{"formula": "TlAg2BTe2Se2", "sg": "R3m", "xc": "ML-r2SCAN+rVV10", "shear modulus [GPa]": 9.8}
{"formula": "BeSi4Ni2Pd", "sg": "Cmmm", "case": "(021) surface", "xc": "ML-DFT (r2SCAN)", "surface energy [J/m²]": 1.29}
{"formula": "monoclinic C₆Cs₂K₄Pd₃", "sg": "C2/m", "xc": "ML-DFT (r2SCAN)", "formation energy [eV per atom]": -0.07}
{"formula": "amorphous Sn₁₇.₇Ti₇.₄Nb₇.₁O₆₇.₈", "xc": "ML-r2SCAN+rVV10", "remark": "a learned potential made the glass", "Young's modulus [GPa]": 114}
{"formula": "orthorhombic GdMn₂O₅", "xc": "ML-r2SCAN+U", "mean electron effective mass [electron masses]": 5.5}
{"formula": "Ir(111) on In2O3(01−12) (corundum structure)", "xc": "ML-r2SCAN+rVV10 with HSE06 band edges", "electron barrier [eV]": 0.17}
{"formula": "amorphous B49Si48K3 oxide", "xc": "ML-r2SCAN+rVV10", "remark": "a learned potential made the glass", "density [g/cm³]": 2.05}
{"formula": "cubic ordered Mg₀.₅Zn₀.₅Rh", "sg": "Fm3̄m", "xc": "ML-r2SCAN+rVV10", "bulk modulus [GPa]": 167}
{"formula": "junction between InPSb (25% Sb) and InGaAs (56.25% In) on a (001) InP substrate", "xc": "ML-HSE06+SOC", "remark": "this method failed a lab check", "hole barrier from the first layer into the second [eV]": 0.17}
{"formula": "orthorhombic CdRb₂S₄Si", "sg": "Pmn2₁", "case": "Sr replacing Rb", "xc": "ML-hybrid DFT (HSE06)", "remark": "further charges may be stable", "transition level above valence band (+1/0) [eV]": 3.32}
{"formula": "tetragonal AlSc₂Ti₅", "sg": "I4/mmm", "case": "(114) face", "xc": "ML-DFT (r2SCAN)", "work function [eV]": 4.01}
{"formula": "W", "sg": "Pm-3n", "case": "dilute S solute", "xc": "ML-DFT (r2SCAN)", "heat of solution from its element [eV]": 2.31}